Estimates, from a fitted model

# ML-estimated volume per atom [Å³ per atom]; ML-estimated melting temperature T_m [kelvin]; ML-estimated energy of formation [eV per atom]; ML-estimated thermal conductivity [W m⁻¹ K⁻¹]; ML-estimated shear modulus [GPa]
HoCu2Bi: 19.47 1333 -0.45 25.5 36.3
Tm13In3Co3S27: 21.2 1595 -1.8 1.19 32.2
Li2NiGeO4: 10.28 1638 -2.0 5.00 53
Ba2CuOsO6: 13.51 1631 -2.0 1.87 42.3
MgH6Se4O16: 11.92 560 -1.1 1.80 17.7
LiGaGe4O10 (Pc, no. 7): 12.33 1383 -2.0 3.15 40.1
ZnGaBi2Se6: 26.3 1042 -0.52 0.63 17.8
H10N4O8RhS2: 9.39 513 -0.71 1.64 12.1
YCs2As2Se7: 32.0 887 -0.9 0.55 9.5
SmYTa2O8 (I4_1/amd, no. 141): 12.79 2218 -3.5 2.67 73
TeH6N2Br2: 14.89 445 -0.28 1.02 6.6
Sc5Ga2.25Sb0.75: 21.2 1725 -0.72 2.29 49.1
Mo17O47 (P2/m, no. 10): 13.94 1130 -1.9 6.3 39.1
Hf9Cu2C8N3Cl2: 13.26 2290 -1.1 14.9 87
FeH6S2Br2N2O6 (C2/c): 12.82 521 -0.9 1.55 10.4
Na3GaC6N6: 18.71 442 -0.11 2.38 5.4
P2H10PdC3Cl2: 12.13 388 -0.21 2.41 5.6
In2Ni (C2/m, no. 12): 18.54 989 -0.22 71 40.8
Ti5As4O20: 12.60 1234 -2.4 4.18 45.4
Sr2SiO5 (Pbca, no. 61): 14.60 1935 -3.2 2.24 44.5
Sr2B6Rh3: 13.31 1910 -0.50 18.0 81
Sm2P3H5O10: 11.75 936 -2.3 1.93 25.5
Na4Mn2As2O7F6: 12.64 985 -2.3 2.00 26.9
K2C4Sb4PtBr2: 26.4 849 -0.12 1.51 10.9